Properties predicted by machine learning for known or invented materials (not calculations):

Calculations on Ca2Pt2Ga(011) (#71) with ML-r²SCAN yield a surface energy per unit area of 0.99 J m⁻².
With ML-r²SCAN, we obtain for Li3CeBi2S6(100) (#12) a surface energy per unit area of 0.39 J m⁻².